GdCo4Fe4 in P42/n, neutral Gd vacancy, Gd-rich; ML-r2SCAN; defect formation energy: 3.66 eV
orthorhombic Fe2BaN2 in Ibam, No. 72, N self-interstitial (N(i)); ML-r2SCAN with HSE06 band edges (remark: further charges may be stable); transition level above valence band (+1/0): 0.46 eV